Ca4Al3SN11 (Cmcm) was studied in ML-r2SCAN (remark: without LO-TO splitting), where its highest-frequency Γ mode without LO–TO splitting equals 1381 cm-1.

Sc4GeBiS2 (P2/m) was studied in ML-r2SCAN, where its shear modulus μ equals 52 GPa.

N-site O in C12H15BN2 (P21/m) was studied in an ML model of the study of a defect (r2SCAN+rVV10, against HSE06's band edges) (remark: further charges may be stable), where its defect formation energy at mid-gap under the most favorable growth conditions equals 1.78 eV.

Y6BiSb2As3 (Pnma) was studied in ML-r2SCAN+rVV10, where its K0 equals 73 GPa.

Mg-site Y in SrLaMgTaO6 (Pc) was studied in ML-HSE06 (remark: further charges may be stable), where its acceptor level (0/-) above Ev equals 5.43 eV.

Within ML-r2SCAN, BaSrSn2Te2O12 (P312) (temperature: 300) is found to have an isotope-pure κph at T = 300 K, averaged over directions (BTE, r2SCAN) of 5.2 W/mK.

NaAg2BiO4 (P4/nmm) was studied in ML-r2SCAN, where its formation energy equals -0.73 eV per atom.

Within ML-r2SCAN, SrPd2P2 (I4/mmm) is found to have a ρ(300 K) of 22.9 μΩ cm.

2L-CdI2O6 was studied in ML-r2SCAN+rVV10 (remark: this method failed a lab check), where its interfacial work of separation equals 0.789 J/m².

Within ML-r2SCANh, YCu8Al7S16 (Ibam) is found to have a high-frequency dielectric constant of 5.71.

I41/a strontium tungstate (001) deposited on Pnma molybdenum trioxide (100) was studied in ML-r2SCAN+rVV10 with HSE06 band edges, where its barrier height for holes going from SrWO4 to MoO3 equals 1.41 eV.

Within ML-r2SCAN+rVV10 with HSE06 band edges, Zr vacancy in Zr2TeSe3 (Cc) (remark: further charges may be stable) is found to have a donor level (+/0) above Ev of 0.06 eV.

the tantalum(110)–hafnium diselenide monolayer interface was studied in ML-r2SCAN+rVV10, where its unrelaxed work of separation W_sep equals 1.86 J/m².

AgBa2GaS4 (I-42m) was studied in ML-r2SCAN and r2SCAN+rVV10, where its high-frequency dielectric constant equals 5.49.

NiHfO3 (11-20) (R3c) (from the bulk band edges) was studied in ML-r2SCAN, where its IP equals 6.91 eV.

The (010) surface of BiCrO3 (Pnma) (from the bulk band edges) was studied in ML-r2SCAN+U, where its IP equals 4.48 eV.